Estimated by a model fitted to DFT

{"compound": "XeF₂(101)/TeO₂(101) stack", "method": "ML-estimated r2SCAN+rVV10", "W_sep [J/m2]": 0.25}